Surrogate-model predictions

When the monoclinic Pt3Si (11-1)/cubic ZrRh3 (111) interface is calculated with surrogate r2SCAN+rVV10, the work of separation is 4.4 J m⁻².
We ran surrogate r2SCAN+rVV10 on the cubic PdCu3 (110)/hexagonal Mg (10-11) interface and found that its work of separation is 2.8 J m⁻².
We ran surrogate r2SCAN+rVV10 on the cubic TbMg (100)/orthorhombic Ru5Si3 (110) interface and found that its work of separation is 3.9 J m⁻².
We ran surrogate r2SCAN+rVV10 on P-3m1 La2O3(0001) on P63/mmc Mg3BN3(10-12) and found that its work of separation is 1.7 J m⁻².
When the trigonal MgAl2C2 (10-11)/rhombohedral RbTbSe2 (10-11) interface is calculated with surrogate r2SCAN+rVV10, the work of separation is 0.6 J m⁻².
We ran surrogate r2SCAN+rVV10 on the Pd (111)/YB-terminated YB2 (11−21) interface (remark: this method has passed no lab check, and failed one on pairs that react) and found that its work of separation is 4.1 J m⁻².
When the orthorhombic CaSO4 (010)/orthorhombic AgCd2GaS4 (100) interface is calculated with surrogate r2SCAN+rVV10, the work of separation is 0.5 J m⁻².
We ran surrogate r2SCAN+rVV10 on F-43m BeS(110) on Fm-3m BaSe(100) and found that its work of separation is 0.4 J m⁻².
We ran surrogate r2SCAN+rVV10 on the cubic BAs (100)/cubic TbN (100) interface and found that its work of separation is 2.4 J m⁻².
When the trigonal Ti2O (0001)/hexagonal Zr (0001) interface is calculated with surrogate r2SCAN+rVV10, the work of separation is 4 J m⁻².
When the orthorhombic BaPd (010)/hexagonal Pd2Si (10-10) interface is calculated with surrogate r2SCAN+rVV10, the work of separation is 1.8 J m⁻².
We ran surrogate r2SCAN+rVV10 on P63/mmc MoTe2(0001) on Fm-3m Li2S(111) and found that its work of separation is 0.3 J m⁻².
We ran surrogate r2SCAN+rVV10 on the tetragonal TaP (001)/rhombohedral Ba2PCl (10-14) interface (remark: this method failed a lab check: work of separation) and found that its work of separation is 1.8 J m⁻².
We ran surrogate r2SCAN+rVV10 on the orthorhombic Pd3Te2 (010)/trigonal CaZn2P2 (10-11) interface (remark: this method failed a lab check: work of separation) and found that its work of separation is 1.4 J m⁻².
When the hexagonal Ru7B3 (10-10)/tetragonal CdAs2 (110) interface is calculated with surrogate r2SCAN+rVV10 (remark: this method failed a lab check: work of separation), the work of separation is 2.2 J m⁻².
We ran surrogate r2SCAN+rVV10 on the hexagonal ZrTe (10-11)/rhombohedral CdCN2 (01-12) interface (remark: this method failed a lab check: work of separation) and found that its work of separation is 1.6 J m⁻².
When the rhombohedral La2GeI2 (0001)/cubic Si (111) interface is calculated with surrogate r2SCAN+rVV10, the work of separation is 0.4 J m⁻².
When the cubic Ta3Al2C (110)/monoclinic NbAs2 (20-1) interface is calculated with surrogate r2SCAN+rVV10, the work of separation is 3 J m⁻².
We ran surrogate r2SCAN+rVV10 on the hexagonal SrPd5 (10-10)/tetragonal NbPd3 (001) interface and found that its work of separation is 4.5 J m⁻².
When Imm2 Cu2GeTe3(121) on P4/mmm BaNb7O9(001) is calculated with surrogate r2SCAN+rVV10, the work of separation is 0.9 J m⁻².
When Ag(001) on NiGe(210) (MnP structure) is calculated with surrogate r2SCAN+rVV10 (remark: this method has passed no lab check, and failed one on pairs that react), the work of separation is 1.9 J m⁻².
We ran surrogate r2SCAN+rVV10 on Fm-3m ThP(100) on Pm-3n V3Sn(110) and found that its work of separation is 3.1 J m⁻².
We ran surrogate r2SCAN+rVV10 on the cubic LiGa (110)/cubic SrMg (110) interface and found that its work of separation is 1.4 J m⁻².
When the cubic BeS (110)/cubic LuNiSb (110) interface is calculated with surrogate r2SCAN+rVV10, the work of separation is 0.9 J m⁻².
We ran surrogate r2SCAN+rVV10 on the monoclinic LaTaO4 (011)/hexagonal ZnO (11-20) interface and found that its work of separation is 0.9 J m⁻².
When the hexagonal Cd (10-11)/monoclinic TaSb2 (001) interface is calculated with surrogate r2SCAN+rVV10, the work of separation is 1.9 J m⁻².
We ran surrogate r2SCAN+rVV10 on the hexagonal Be (0001)/monoclinic In2Ge2O7 (110) interface (remark: this method failed a lab check: work of separation) and found that its work of separation is 1.9 J m⁻².
We ran surrogate r2SCAN+rVV10 on the TiSi2 (010) [Fddd]/hexagonal Ta2GaC (0001) interface and found that its work of separation is 4.2 J m⁻².
We ran surrogate r2SCAN+rVV10 on the Cu3Au (111)/β-gallia-structured Ga2O3 (100) interface (remark: this method failed a lab check: a work of adhesion's change between two substrates) and found that its work of separation is 0.7 J m⁻².
We ran surrogate r2SCAN+rVV10 on the orthorhombic Nb5B6 (010)/trigonal Ta2C (0001) interface and found that its work of separation is 5 J m⁻².
When the cubic Au (110)/cubic RuAl (111) interface is calculated with surrogate r2SCAN+rVV10, the work of separation is 3.4 J m⁻².
When the tetragonal InGaP2 (112) [zincblende (110)]/orthorhombic RuAl2 (111) interface is calculated with surrogate r2SCAN+rVV10, the work of separation is 1.7 J m⁻².